Estimates for ideal, clean interfaces

[surrogate r2SCAN+rVV10] L21 Co2FeAl(100)/tetragonal ZrO2(001) junction (remark: this method failed a lab check: work of separation): work of separation per unit area = 1.8 J m⁻²
[surrogate r2SCAN+rVV10] rhombohedral KPrS2(0001)/orthorhombic CaSO4(100) junction: work of separation per unit area = 0.4 J m⁻²
[surrogate r2SCAN+rVV10] tetragonal Rb2HgO2(001)/tetragonal GeO2(100) junction: work of separation per unit area = 0.31 J m⁻²
[surrogate r2SCAN+rVV10] Sr(001) on MgF2(110) (rutile structure) (remark: this method failed a lab check: a work of adhesion's change between two substrates): interface separation energy = 0.49 J m⁻²